amorphous Sn67Mg25Si8 oxide; ML-r2SCAN+rVV10 (remark: a learned potential made the glass); density: 5.65 g/cm³
glassy In0.34Al0.26Sn0.23Ga0.17Ox; ML-r2SCAN+rVV10 (remark: a learned potential made the glass); density: 5.75 g/cm³